Surrogate-model predictions for materials that may not exist:

We ran ML-r2SCAN+rVV10 on Ti5Si3(10-10) on IrO2(110) (remark: this method failed a lab check) and found that its W_sep is 5.91 J/m2. We ran ML-r2SCAN+rVV10 on trigonal La2O3(0001) on RbO(011), fit 3 (remark: this method failed a lab check) and found that its W_sep is 0.27 J/m2. We ran ML-r2SCAN+rVV10 on ZrGeO4(112) on Ta2Se(001) (remark: this method failed a lab check) and found that its W_sep is 0.53 J/m2. When C2/c LaNbO4(010) on Fm-3m BaS(100) is calculated with ML-r2SCAN+rVV10 (remark: this method failed a lab check), the W_sep is 0.64 J/m2. We ran ML-r2SCAN+rVV10 on YPt2(111) on hexagonal La(0001) (remark: this method failed a lab check) and found that its W_sep is 3.17 J/m2. When Bi2Te3(0001) on Ta3S2(010) is calculated with ML-r2SCAN+rVV10 (remark: this method failed a lab check), the W_sep is 0.27 J/m2. We ran ML-r2SCAN+rVV10 on LuMg(111) on Ba3As2O8(0001) (remark: this method failed a lab check) and found that its W_sep is 1.37 J/m2. We ran ML-r2SCAN+rVV10 on HfN(100) on rhombohedral Al2O3(11-23) (remark: this method failed a lab check) and found that its W_sep is 2.00 J/m2.